Crystal & Space group & System & Functional & Remark & Result \\
\hline
TmCrSe₃ & Pnma & (031) surface plane & ML-r2SCAN+rVV10 & 4f levels left out & VBM depth below vacuum 5.44 eV \\
Mg₂GeSiP₄ & I-4 & substitutional As on the Si site & an ML model of the study of a defect (r2SCAN+rVV10, against HSE06's band edges) & further charges may be stable & formation energy of the defect with the Fermi level at mid-gap, under growth conditions that favour it 1.24 eV \\
CdSiNP & Cc & substitutional Li on the Cd site & ML-r2SCAN with HSE06 band edges & further charges may be stable & transition level ε(0/-) measured from the VBM 0.29 eV \\
a-SiO₂/BiOs interface & - & - & ML-r2SCAN & a learned potential made the glass; this method failed a lab check & metal gate effective work function 3.86 eV \\